Estimates for ideal, clean interfaces

ML-r²SCAN+rVV10 predicts that a film of AuSn (0001) on PdTe (10-10) has a work of interfacial separation of 1.2 J m-2. ML-r²SCAN+rVV10 predicts that P3221 SiO2(10-11) on R-3m NaYS2(10-11) has a work of interfacial separation of 1.31 J m-2. ML-r²SCAN+rVV10 gives Cmcm ZrGe2(010) on Pm-3m NdZn(100) a work of interfacial separation of 3.32 J m-2. ML-r²SCAN+rVV10 predicts that Fd-3m ZrW2(100) on P63mc PbI2(0001) (remark: this method failed a lab check: work of separation) has a work of interfacial separation of 1.19 J m-2. ML-r²SCAN+rVV10 predicts that a film of trigonal La2O3 (01-11) on Sb2Te3 (0001) has a work of interfacial separation of 0.42 J m-2. ML-r²SCAN+rVV10 gives a film of TbTe (100) on Cu3Sn (021) a work of interfacial separation of 1.22 J m-2. ML-r²SCAN+rVV10 predicts that a film of ZrAl3 (001) on NaBr (100) (remark: this method failed a lab check: work of separation) has a work of interfacial separation of 0.62 J m-2. ML-r²SCAN+rVV10 gives a film of tetragonal MoO2 (101) on YNiSb (110) (remark: this method failed a lab check: work of separation) a work of interfacial separation of 2.24 J m-2. ML-r²SCAN+rVV10 predicts that a film of LiGa (111) on MgGeN2 (010) (remark: this method failed a lab check: work of separation) has a work of interfacial separation of 1.45 J m-2. ML-r²SCAN+rVV10 gives a film of TaMoN (001) on LuTaO4 (010) (remark: this method failed a lab check: work of separation) a work of interfacial separation of 1.03 J m-2. ML-r²SCAN+rVV10 gives a film of Pb (100) on BaCu4S3 (021) (remark: this method failed a lab check: work of separation) a work of interfacial separation of 0.75 J m-2. ML-r²SCAN+rVV10 gives a film of ZrRu (110) on AlF3 (0001) (remark: this method failed a lab check: work of separation) a work of interfacial separation of 1.79 J m-2.